# Surrogate-model predictions

| Crystal | Space group | Case | Theory | Remark | Result |
|---|---|---|---|---|---|
| Cu2ZnSnS4 | Pmn21 | Ni on Cu's site | ML-HSE06 | further charges may be stable | E(1+/0) - E_VBM 0.62 eV |
| monoclinic Fe₄La₆O₁₃ | Cc, No. 9 | - | ML-r²SCAN+U | without LO-TO splitting | highest-frequency Γ mode without LO–TO splitting 621 1/cm |
| tetragonal Sr₃TiMnV₃O₁₁(101) | I4mm, No. 107 | - | ML-r²SCAN+U | - | valence band maximum below the vacuum level 3.58 eV |
| monoclinic KRbBeSnTe₄ | Cc, No. 9 | carriers: both | ML-HSE06 with spin-orbit coupling where it matters, averaged at 300 K | - | HSE06 mean hole effective mass m_h* 0.66 m_0 |
| amorphous Ge₃₄Sb₂₂Se₄₄ | - | - | ML-r²SCAN+rVV10 | a learned potential made the glass | gravimetric density 5.08 g/cm³ |
| Ca₀.₅Pb₀.₅HfO₃–YSc₀.₇₅In₀.₂₅O₃ heterointerface, pseudomorphic on BaZr₀.₂₅Ti₀.₇₅O₃(001) | - | - | an ML model of a dielectric-dependent hybrid with spin–orbit coupling | this method failed a lab check | conduction-band offset (second layer minus the first layer) 1.10 eV |
| Na5H7S4O18 | P-1 | - | ML-r2SCAN | - | conduction-band effective mass 0.55 m_0 |
| sodium tantalate–barium zirconate heterointerface, pseudomorphic on YInO₃(001) | - | - | an ML model of a dielectric-dependent hybrid with spin–orbit coupling | this method failed a lab check | valence-band offset (first layer minus the second layer) 0.21 eV |